Machine-learning estimates, not calculations

compound, symmetry, case, theory, result
elemental silicon (Si), -, substitutional germanium next to substitutional silver, surrogate HSE06, binding energy (positive if they attract) (Ag_Si(-1) + Ge_Si(0) → Ag_Si–Ge_Si(-1)) 0.11 eV
m-zirconium oxide, -, interstitial sodium next to a carbon substitutional on oxygen, surrogate HSE06, binding energy (positive if they attract) (C_O(+6) + Na_i(+1) → C_O–Na_i(+7)) -0.64 eV
gallium(III) arsenide (GaAs), -, gallium vacancy next to a titanium substitutional on gallium, surrogate HSE06, binding energy (positive if they attract) (between neutral defects) 0.95 eV
polar orthorhombic hafnium dioxide, Pca2_1, hafnium self-interstitial next to a lutetium substitutional on hafnium, ML-HSE06, binding energy (positive if they attract) (between neutral defects) 4.63 eV
3C-carborundum, -, "Ta_i diffusion, neutral", surrogate r2SCAN, migration barrier 1.74 eV
low quartz (silicon dioxide), -, interstitial iron next to a nitrogen substitutional on oxygen, estimated HSE06, binding energy (positive if they attract) (N_O(-1) + Fe_i(+1) → N_O–Fe_i(0)) 2.04 eV